Crystal & Symmetry & Case & Method & Remark & Result \\
\hline
BaSc$_{2}$Se$_{4}$ & Pmmn, No. 59 & vacancy on the Se sublattice & ML-DD-RSH-CAM & further charges may be stable & donor level (+/0) above E$_{v}$ 2.19 eV \\
AgScTeO4 & P21 & - & ML-HSE06 & - & electronic contribution to the dielectric constant 4.21 \\
amorphous Si80Sc15Y5 oxynitride with 34% N & - & - & ML-HSE06 & a learned potential made the glass & estimated band gap including tail states 4.35 eV \\
glassy Fe$_{0.64}$Zr$_{0.13}$Co$_{0.12}$Y$_{0.11}$ & - & - & ML-r2SCAN & a learned potential made the glass; the modulus is about 15% above a fully relaxed glass's & Young's modulus E 101 GPa \\
La$_{0.5}$Nb$_{0.29}$Si$_{0.21}$O$_{1.9}$ glass & - & - & ML-r²SCAN+rVV10 & a learned potential made the glass & density (d) 5.21 g/cm3 \\
Sc$_{4}$C$_{3}$ & R-3m, No. 166 & - & ML-r2SCAN & - & average linear thermal expansion coefficient at 300 K 7.7 10⁻⁶/K \\
HfNi$_{2}$Si$_{2}$ contact on β-Ga$_{2}$O$_{3}$(001) & - & - & ML-r2SCAN & - & interface energy per unit area 0.13 J/m^2 \\
La$_{2}$TiO$_{5}$ & C2/c, No. 15 & - & ML-r2SCAN & - & bulk modulus 87 GPa \\
Li4ThU3Fe8Se16 & F222 & - & ML-r²SCAN+rVV10 & - & effective mass of electrons 5.2 m_e \\
CuPd(110) on Mg-terminated cubic perovskite-structured KMgF$_{3}$(001) & - & - & ML-r²SCAN+rVV10 & this method failed a lab check & interface separation energy 0.60 J/m^2 \\
La$_{3}$Cu$_{3}$Bi$_{4}$ & I-43d, No. 220 & H interstitial & an ML model of the study of a defect (r²SCAN+rVV10, against HSE06's band edges) & further charges may be stable & defect formation energy for a midgap Fermi level, minimized over the allowed atomic chemical potentials 1.35 eV \\
Al$_{0.82}$Ta$_{0.12}$Si$_{0.06}$O$_{x}$ glass & - & - & ML-r2SCAN & a learned potential made the glass & formation energy E$_{f}$ -3.08 eV per atom \\